# ML estimates for materials that may not exist (not first-principles results)

glassy germanium-silicon-antimony-selenium (6 at.% Ge, 13 at.% Si, 30 at.% Sb and 51 at.% Se)
functional: ML-r2SCAN with HSE06's shift
remark: a learned potential made the glass; this method failed a lab check
predicted Tauc gap: 1.09 eV

glassy Si-Al-Ti-O (cation ratio Si:Al:Ti = 73:16:11)
functional: an ML model of a learned potential
density (d): 2.30 g cm⁻³

Zr6Zn7Sn3Rh [P-3]
functional: ML-r2SCAN
bulk modulus B$_0$: 112 GPa

H$_{15}$C$_{18}$Cl$_2$F [P6$_3$/mmc, No. 194]
functional: ML-r2SCAN+rVV10
shear modulus G: 10.1 GPa

amorphous B0.8Ta0.2O1.7 on Ge
functional: ML-r2SCAN with hybrid band edges
remark: a learned potential made the glass; this method failed a lab check
electron injection barrier: 2.79 eV

tetragonal PbTiO$_3$(100)/K$_2$HgO$_2$(110)
functional: ML-r2SCAN+rVV10 with HSE06 band edges
valence band offset of PbTiO$_3$ with respect to K$_2$HgO$_2$: 0.97 eV

(100) C$_{15}$H$_{11}$NO$_4$S surface [P-1, No. 2]
functional: ML-r2SCAN
ionization potential: 5.53 eV

amorphous Si55Ta22Y14Zr9 oxynitride with 18% N
functional: ML-r2SCAN+rVV10
remark: a learned potential made the glass
mass per unit volume: 4.60 g cm⁻³

CdInSbTe [R3m, No. 160], H at an interstitial site
functional: ML-r2SCAN+rVV10 with HSE06 band edges
remark: further charges may be stable
donor level (+/0) above E$_v$: 0.80 eV

V$_2$W$_3$O$_{14}$ (vanadium tungsten oxide) [Cm, No. 8], (010) facet, from the bulk band edges
functional: ML-r2SCAN
ionization potential: 8.20 eV

AuGa2 on InAlP2(001)
functional: ML-r2SCAN
interfacial energy σ: 0.55 J/m2

FrTaCl6 [Fm-3m], (110) surface, from the bulk band edges
functional: ML-r2SCAN
ionization potential: 7.68 eV